Estimates, from a fitted model

Columns: ML-estimated melting point [K]; ML-estimated bulk modulus K [GPa]; ML-estimated heat of formation [eV per atom]; ML-estimated volume per atom [Å³]
HfTe [Pm3̄m] 2200, 108, -0.81, 23
Cs6Tb2IrBr15 970, 13.2, -1.89, 37
Ta6Zn2Cd2S19 1400, 47.1, -0.97, 21
ZnP [P6₃/mmc] 1200, 78, -0.30, 17.4
Hf₂Pt 2300, 166, -0.89, 19.5
Ca2Sb2S7 940, 35.4, -0.96, 24
LiAu₂ [P6₃/mmc] 1200, 99, -0.37, 16.9
MgHfZr 1500, 75, -0.05, 23
Cd₀.₈₄Sr₀.₁₆F₂ 1300, 92, -2.72, 13.4
Bi₂Rh₃TeS 1200, 89, -0.36, 21
Ag₀.₉₂Cd₀.₀₈ 1100, 100, -0.01, 17.3
ScI₃ (scandium triiodide) 1000, 13.9, -1.40, 38
Mg₃Ga₂ 760, 51, -0.17, 19.9
Re₃Se₇F₇ 750, 24.6, -1.20, 19.8
SB₂ [P6/mmm] 1700, 103, -0.33, 10.7
Ag₂F₁₃FeGd₃ 1200, 86, -3.35, 13.7
Rb3PrBr6 970, 13.2, -2.12, 40
CsCuSe 1100, 22.7, -0.83, 32
La3Y 1200, 30.2, -0.05, 36
CaZn 930, 34.1, -0.24, 26
TmRu2 2100, 185, -0.34, 17.2
BAl₂ 1200, 114, -0.10, 12.5
Mn₈Gd₂₆In₉ 1300, 52, -0.39, 27
NdBiSe₂O 1400, 64, -1.74, 24